1. BaNd2ZnO5 (space group I4/mcm): ML-r2SCAN+rVV10 (remark: 4f levels left out) predicted bandgap 3.59 eV
2. Br solute in Al at 500 K: ML-r2SCAN segregation free energy at grain boundaries (ΔF<sub>seg</sub>) -1.64 eV